Learned estimates of DFT results for real and hypothetical materials

Mg2Al2Pt5Au5 (space group I4/mmm) | ML-r2SCAN (remark: without LO-TO splitting) | highest optical phonon frequency at Γ: 319 cm⁻¹
AlS2 (space group P-1) | ML-r²SCAN+rVV10 (remark: without LO-TO splitting) | highest optical phonon frequency at Γ: 536 cm⁻¹
Zn2V3O8 (space group C2/m) | ML-r²SCAN+U (remark: without LO-TO splitting) | highest optical phonon frequency at Γ: 739 cm⁻¹
KSb3O8 (space group P21/c) | ML-r2SCAN (remark: without LO-TO splitting) | highest optical phonon frequency at Γ: 847 cm⁻¹
RhPS (space group Pca21) | ML-r²SCAN+rVV10 (remark: without LO-TO splitting) | highest optical phonon frequency at Γ: 477 cm⁻¹
Ca2WMoO8 (space group I-4) | ML-r2SCAN (remark: without LO-TO splitting) | highest optical phonon frequency at Γ: 944 cm⁻¹
Li2PdPb (space group P63/mmc) | ML-r2SCAN (remark: without LO-TO splitting) | highest optical phonon frequency at Γ: 345 cm⁻¹
Ba2Si (space group Pnma) | ML-r2SCAN (remark: without LO-TO splitting) | highest optical phonon frequency at Γ: 199 cm⁻¹
SnTaVO6 (space group P42nm) | ML-r2SCAN (remark: without LO-TO splitting) | highest optical phonon frequency at Γ: 813 cm⁻¹
ZnNd2Y2O7 (space group P42/mnm) | ML-r2SCAN (remark: without LO-TO splitting) | highest optical phonon frequency at Γ: 667 cm⁻¹
C10H4N4S4 (space group P21/c) | ML-r²SCAN+rVV10 (remark: without LO-TO splitting) | highest optical phonon frequency at Γ: 2952 cm⁻¹
Fr2GaF5 (space group P4/mmm) | ML-r2SCAN (remark: without LO-TO splitting) | highest optical phonon frequency at Γ: 550 cm⁻¹
AgBa3F7 (space group P-1) | ML-r2SCAN (remark: without LO-TO splitting) | highest optical phonon frequency at Γ: 353 cm⁻¹
Sc2NbTiO6 (space group R3) | ML-r²SCAN+U (remark: without LO-TO splitting) | highest optical phonon frequency at Γ: 650 cm⁻¹
SrLu2O4 (space group Cmcm) | ML-r2SCAN (remark: without LO-TO splitting) | highest optical phonon frequency at Γ: 612 cm⁻¹
Al4Ga4SiN9 (space group P1) | ML-HSEsol (remark: without LO-TO splitting) | highest optical phonon frequency at Γ: 833 cm⁻¹